Estimates, from a fitted model

For each compound: ML-estimated work function [eV]; ML-estimated Debye temperature [kelvins]; ML-estimated total thermal conductivity [W m⁻¹ K⁻¹]; ML-estimated volume per atom [Å³]; ML-estimated formation energy [eV/atom]
BaRh is 2.2 144 9.1 30 -0.25
B3KSe3 is 3.8 219 3.45 22 -0.49
CdEuGd is 3.0 159 8.6 32 -0.30
ClInTe is 5.0 149 1.08 32 -0.80
SrCuHSe is 4.0 281 1.97 18.1 -0.96
NiO2Pd is 5.3 398 45.8 10.5 -0.98
CILa2N3 is 4.4 243 3.02 21 -1.38
Se5Ta2 is 5.3 187 2.18 23 -0.78
Sr0.9Ba0.1 is 2.5 138 14.2 56 -0.02
tetragonal AsRh4 [P4/nmm] is 5.0 319 14.2 14.1 -0.21
La0.1Sr0.9B6 is 2.9 804 19.5 10.6 -0.47
H6PtCSeCl3 is 5.2 166 1.27 14.9 -0.39
Ba2In7 is 3.4 191 18.8 30 -0.43
La0.29Sr0.71B6 is 2.5 823 22.7 10.4 -0.45
BEr2S4 is 4.8 288 1.99 20 -1.78
Ce2Ga is 2.6 183 3.46 28 -0.46